Learned estimates of DFT results for known or invented materials (not first-principles results).

| compound | space group | case | method | result |
|---|---|---|---|---|
| orthorhombic Ba2In2O5 | - | Vac_O×, O-rich | ML-r2SCAN meta-GGA | ΔM_tot 0.00 μB |
| CaPdInGa | R3m | - | ML-r2SCAN meta-GGA | elastic stiffness C44 28.1 GPa |
| Lu2Ti2O7(110) [Fd-3m] grown on GaN(110) [F-43m] | - | - | ML-r2SCAN+rVV10 with HSE06 band edges | CBM of Lu2Ti2O7 relative to GaN -0.27 eV |
| Nb4Zn3Ru3O14 | R3m | - | ML-r2SCAN meta-GGA | elastic stiffness C33 288 GPa |